Estimated by a model fitted to DFT

Calculations on Im-3m Nb(110) on F-43m BeSe(110) with ML-predicted r2SCAN+rVV10 (remark: this method failed a lab check: work of separation) yield a work of interfacial separation of 1.77 J/m².
With ML-predicted r2SCAN+rVV10, we obtain for P4/mbm Mo3B2(110) on P6/mmm BaAg5(10-10) a work of interfacial separation of 2.55 J/m².
With ML-predicted r2SCAN+rVV10, we obtain for Pm-3n W(110) on I4/mmm Sr4As2O(001) (remark: this method failed a lab check: work of separation) a work of interfacial separation of 2.04 J/m².
With ML-predicted r2SCAN+rVV10, we obtain for TiC(100) on top of AlB2(10-12) a work of interfacial separation of 3.17 J/m².